ML-r2SCAN+rVV10 shifted to the HSE06 gap gives Ge2I6Si in P-1, no. 2 a direct absorption onset at α = 1 μm⁻¹ of 2.62 eV. ML-r2SCAN gives AsCu2La6O in P21/c, no. 14 a density of states at the Fermi energy including spin-orbit interaction of 0.73 per eV per atom.